Task: estimate the ML-r2SCAN result for Mn₂BiGe (space group Pnma, orthorhombic).
Answer: bulk modulus 54 GPa

Q: What does ML-r2SCAN give for Sr₄Bi₄AsP₃O₂₀ (space group P3₁, trigonal)?
A: The bulk modulus is 72 GPa.

Task: estimate the ML-r2SCAN result for MnRuGa6 (space group Cmmm).
Answer: bulk modulus 100 GPa

Q: What does ML-r2SCAN give for WTe9O30 (space group R-3)?
A: The bulk modulus is 109 GPa.

Q: What does ML-r2SCAN give for TiGe₂Ir₃Au (space group P1̄, triclinic)?
A: The bulk modulus is 197 GPa.

Task: estimate the ML-r2SCAN+rVV10 result for Sr₂YPd₃Sb₄ (space group P2₁/m, monoclinic).
Answer: bulk modulus 75 GPa

Q: What does ML-PBEsol give for LuV₇Sn₂Rh₂ (space group Cmmm, orthorhombic)?
A: The bulk modulus is 171 GPa.

Q: What does ML-r2SCAN give for ZrNbY₂ (space group Fm3̄m, cubic)?
A: The bulk modulus is 67 GPa.